Surrogate-model predictions

baddeleyite-type HfO$_{2}$, pair made of an O self-interstitial and Ba substituting for Hf
functional: ML-estimated DFT-HSE06
pairing energy (Ba$_{Hf}^{2-}$ + O$_{i}^{0}$ → (Ba$_{Hf}$–O$_{i}$)$^{2-}$, positive = bound): 0.97 eV

low quartz (SiO$_{2}$), pair made of an interstitial Li atom and C substituting for O
functional: ML-DFT-HSE06
pairing energy (C$_{O}^{-}$ + Li$_{i}^{+}$ → (C$_{O}$–Li$_{i}$)$^{0}$, positive = bound): 1.79 eV

cubic In$_{2}$O$_{3}$, pair made of W substituting for In and Ni substituting for In
functional: estimated DFT-HSE06
pairing energy (Fermi level at the host's own trapped hole's level, positive = bound): -0.6 eV

InGaZnO$_{4}$ (P2/m), pair made of Re substituting for Zn and Mg substituting for Ga, modeled as an ordered alloy
functional: estimated DFT-HSE06
pairing energy (Mg$_{Ga}^{-}$ + Re$_{Zn}^{2+}$ → (Mg$_{Ga}$–Re$_{Zn}$)$^{+}$, positive = bound): 0.76 eV

ordered Hf$_{0.5}$Zr$_{0.5}$O$_{2}$ (Pc), pair made of Si substituting for Hf and an O-on-Hf antisite defect, modeled as an ordered alloy
functional: surrogate DFT-HSE06
pairing energy (O$_{Hf}^{0}$ + Si$_{Hf}^{0}$ → (O$_{Hf}$–Si$_{Hf}$)$^{0}$, positive = bound): 0.98 eV

alpha-Al2O3 (R-3c), Hf on Al's site next to Y on Al's site
functional: surrogate DFT-HSE06
pairing energy (neutral defects, positive = bound): 0.5 eV

monoclinic ZrO$_{2}$, pair made of Na substituting for Zr and Cl substituting for O
functional: ML-DFT-HSE06
pairing energy (neutral defects, positive = bound): 6.13 eV

diamond (C), pair made of an interstitial Na atom and substitutional Pd
functional: estimated DFT-HSE06
pairing energy (Pd$_{C}^{-}$ + Na$_{i}^{+}$ → (Pd$_{C}$–Na$_{i}$)$^{0}$, positive = bound): 2.17 eV

4H-SiC, pair made of an interstitial N atom and Be substituting for Si
functional: ML-DFT-HSE06
pairing energy (neutral defects, positive = bound): 3.46 eV

2H-WSe$_{2}$, pair made of a W self-interstitial and Lu substituting for W
functional: estimated DFT-HSE06
pairing energy (neutral defects, positive = bound): 3.15 eV

ZnO, pair made of Cu substituting for Zn and Cu substituting for Zn
functional: surrogate DFT-HSE06
pairing energy (neutral defects, positive = bound): 0.19 eV

zinc-blende CdTe (F-43m), P on Te's site next to Si on Cd's site
functional: ML-DFT-HSE06
pairing energy (n-type limit, E$_{F}$ = E$_{c}$, positive = bound): 0.53 eV

zinc-blende Si$_{0.5}$Ge$_{0.5}$, pair made of C substituting for Ge and B substituting for Si, modeled as an ordered alloy
functional: ML-estimated DFT-HSE06
pairing energy (neutral defects, positive = bound): -0.48 eV

CuAu-type In$_{0.5}$Ga$_{0.5}$As, pair made of an interstitial Co atom and Cd substituting for In, modeled as an ordered alloy
functional: ML-DFT-HSE06
pairing energy (Cd$_{In}^{-}$ + Co$_{i}^{+}$ → (Cd$_{In}$–Co$_{i}$)$^{0}$, positive = bound): 0.45 eV

AlN, pair made of La substituting for Al and Cl substituting for N
functional: ML-predicted DFT-HSE06
pairing energy (E$_{F}$ = E$_{v}$ + E$_{g}$/2, positive = bound): 0.4 eV

GaP, pair made of a Ga vacancy defect and Se substituting for P
functional: surrogate DFT-HSE06
pairing energy (Se$_{P}^{+}$ + Vac$_{Ga}^{2-}$ → (Se$_{P}$–Vac$_{Ga}$)$^{-}$, positive = bound): 1.42 eV

rutile SnO$_{2}$, pair made of Nb substituting for Sn and Mg substituting for Sn
functional: ML-DFT-HSE06
pairing energy (p-type limit, E$_{F}$ = E$_{v}$, positive = bound): 0.17 eV

rutile TiO$_{2}$, pair made of an O vacancy defect and B substituting for Ti
functional: estimated DFT-HSE06
pairing energy (neutral defects, positive = bound): 3.04 eV

wurtzite GaN (P63mc), C on Ga's site next to Ta on Ga's site
functional: surrogate DFT-HSE06
pairing energy (C$_{Ga}^{+}$ + Ta$_{Ga}^{+}$ → (C$_{Ga}$–Ta$_{Ga}$)$^{2+}$, positive = bound): 0.29 eV

GaSb, pair made of a Sb vacancy defect and Li substituting for Ga
functional: ML-DFT-HSE06
pairing energy (Li$_{Ga}^{2-}$ + Vac$_{Sb}^{+}$ → (Li$_{Ga}$–Vac$_{Sb}$)$^{-}$, positive = bound): 1.06 eV

beta-Si$_{3}$N$_{4}$, pair made of an interstitial vanadium atom and Zr substituting for Si
functional: ML-estimated DFT-HSE06
pairing energy (p-type limit, E$_{F}$ = E$_{v}$, positive = bound): 0.38 eV

Si, pair made of an interstitial F atom and substitutional S
functional: surrogate DFT-HSE06
pairing energy (p-type limit, E$_{F}$ = E$_{v}$, positive = bound): 0.42 eV

molybdenite (MoS$_{2}$) (P6$_{3}$/mmc), pair made of an interstitial Mn atom and an interstitial C atom
functional: ML-predicted DFT-HSE06
pairing energy (p-type limit, E$_{F}$ = E$_{v}$, positive = bound): -0.28 eV

tungstenite (WS$_{2}$) (P6$_{3}$/mmc), pair made of a S vacancy defect and Ca substituting for W
functional: estimated DFT-HSE06
pairing energy (Ca$_{W}^{2-}$ + Vac$_{S}^{0}$ → (Ca$_{W}$–Vac$_{S}$)$^{2-}$, positive = bound): 0.54 eV